Values estimated by a neural network for known or invented materials (not simulated directly):

* a-Nb55Si31H14 (at.%, ρ = 2.317 g/cm³): ML-r²SCAN+rVV10 (remark: a learned potential made the glass) Young modulus 182 GPa
* tetragonal HfPo2O6 [No. 136], (110)-oriented surface: ML-r2SCAN ionisation energy 6.33 eV
* monoclinic Dy2LuYP4 [No. 10], neutral Y monovacancy, Y-rich: ML-r2SCAN E_form 7.62 eV
* tetragonal BaGd2PtO5 [No. 127], Pt antisite on the Ba site: ML-r²SCAN with HSE06 band edges (remark: further charges may be stable) trap level Et − Ev (1+/0) 0.75 eV
* orthorhombic CdGe2Te3 [No. 71]: ML-r²SCAN+rVV10 E_form -0.12 eV atom⁻¹
* orthorhombic Cs2Mn4Zn3F22 [No. 34]: ML-r²SCAN+U+rVV10 and HSE06 εs 6.7
* Mn3RuAsP3 [Pmmn]: ML-r2SCAN plasma energy 2.23 eV
* a-As72S28 (at.%): ML-r²SCAN+rVV10 (remark: a learned potential made the glass) formation energy relative to the pure elements 0.04 eV atom⁻¹
* tetragonal Al2Sn(BO3)2F2 [No. 141], Dy dopant on a Sn site, under the most favorable growth conditions for the defect: ML-r²SCAN with HSE06 band edges (remark: further charges may be stable) formation energy (EF = Eg/2) 2.26 eV
* monoclinic Ba6N3S [No. 14]: ML-r²SCAN+rVV10 plasma energy 0.85 eV
* tetragonal Al12Ge8W15 [No. 83]: ML-r2SCAN predicted energy band gap 0.00 eV
* Hf6Fe4Po3N8 [P4/mmm], (001) surface: ML-r2SCAN work function 4.27 eV